cobalt containing dissolved ruthenium at 550 kelvin was studied in ML-r2SCAN, where its GB segregation free energy equals -0.2 eV.

Rh in Cu at 650 K was studied in ML-r2SCAN, where its GB segregation free energy equals -0.1 eV.

tungsten containing dissolved rhenium at 900 kelvin was studied in ML-r2SCAN, where its GB segregation free energy equals -0.5 eV.

copper containing dissolved indium at 850 kelvin was studied in ML-r2SCAN, where its GB segregation free energy equals -0.5 eV.

Within ML-r2SCAN, copper containing dissolved arsenic at 750 kelvin is found to have a GB segregation free energy of -0.6 eV.

Within ML-r2SCAN, copper containing dissolved scandium at 700 kelvin is found to have a GB segregation free energy of -0.8 eV.

nickel containing dissolved vanadium at 550 kelvin was studied in ML-r2SCAN, where its GB segregation free energy equals -0.2 eV.

Within ML-r2SCAN, aluminum containing dissolved boron at 550 kelvin is found to have a GB segregation free energy of -0.8 eV.

tungsten containing dissolved tin at 900 kelvin was studied in ML-r2SCAN, where its GB segregation free energy equals -1.5 eV.

Within ML-r2SCAN, Hg in Cu at 500 K is found to have a GB segregation free energy of -0.5 eV.

Within ML-r2SCAN, S in Cu at 400 K is found to have a GB segregation free energy of -1.0 eV.

H in Al at 900 K was studied in ML-r2SCAN, where its GB segregation free energy equals -0.2 eV.